Estimated by a model fitted to DFT

* orthorhombic Cu2SnTe3(010)/cubic YbIn(110): surrogate r2SCAN+rVV10 work of separation per unit area 1.29 J/m2
* cubic YPtSb(110)/triclinic Te3SeO8(001): surrogate r2SCAN+rVV10 work of separation per unit area 0.86 J/m2